Estimated by a model fitted to DFT

When the Y_Al-Ni_i pair in wurtzite AlN is calculated with ML-predicted HSE06, the binding energy associated with Y_Al(0) + Ni_i(+1) → Y_Al–Ni_i(+1) is 0.27 eV.

When the La vacancy next to a vacancy left by a missing La atom in rhombohedral LaAlO3 in R-3c is calculated with estimated HSE06 (remark: shallow levels aren't counted), the 0/-1 thermodynamic level (from VBM) is 0.64 eV.